Note: every value here is a machine-learned estimate of the named method's result; none was calculated or measured. Some random noise has been added.

The ML-estimated DFT-HSE06 number for the association energy (neutral pair from neutral constituents, positive if bound) of Ga on Si's site next to interstitial Nb in diamond cubic Si (Fd-3m) is about 1.34 eV.
Within the ML-estimated DFT-HSE06 approximation, the binding energy Eb (neutral defects, positive means attraction) for the (Cu_Ge–S_Ge) defect complex in diamond-cubic germanium takes the value about 2.1 eV.
The binding energy (positive if they attract) (between neutral defects) obtained with ML-estimated DFT-HSE06 for Co on Si's site next to Sr on Si's site in zinc-blende SiGe (F-43m, an ordered alloy) is 0.97 eV.
According to ML-estimated DFT-HSE06, the stepwise interstitial binding energy for an interstitial Pt atom bound to a vacancy with four Si on neighbouring lattice sites in diamond-cubic Ge (Fd-3m) (remark: all defects neutral) equals 4.8 eV.
At the ML-estimated DFT-HSE06 level, the binding energy (positive if they attract) (between neutral defects) for La on Si's site next to interstitial Pt in diamond cubic Si (Fd-3m) is about 3.0 eV.
Estimated binding energy of the complex (energy cost of separating the pair) for neutral pair from neutral constituents for a pair made of a Cu substitutional and a Pt substitutional in Ge (ML-estimated DFT-HSE06): -0.12 eV.
Density functional theory with ML-estimated DFT-HSE06 puts the E_b for neutral pair from neutral constituents (isolated defects minus complex) for the Cr_Ge–Ga_Ge complex in diamond-cubic germanium at -0.3 eV.
The entry for N on Ge's site next to interstitial Cl in diamond-cubic Ge (Fd-3m) records the ML-estimated DFT-HSE06 pair binding energy (isolated defects minus complex) for neutral defects as about 2.7 eV.
[ML-estimated DFT-HSE06] The stepwise interstitial binding energy for the defect in Ge made by adding the Ni interstitial to a single Zn4V defect (remark: all defects neutral) is about 1.3 eV.
Within the ML-estimated DFT-HSE06 approximation, the E_b (positive = bound) for neutral pair from neutral constituents for the complex formed by an Ag interstitial defect and a Se substitutional on Ge in zinc-blende SiGe (ordered mixed crystal) takes the value about 1.17 eV.
We report the ML-estimated DFT-HSE06 binding energy (positive if they attract) (between neutral defects) for Ga on Si's site next to N on Ge's site in zinc-blende SiGe (F-43m, an ordered alloy) as 1.8 eV.
As for O on Si's site next to Ta on Si's site in diamond cubic Si (Fd-3m), the binding energy for neutral pair from neutral constituents (isolated defects minus complex) with ML-estimated DFT-HSE06 comes out at 2.4 eV.
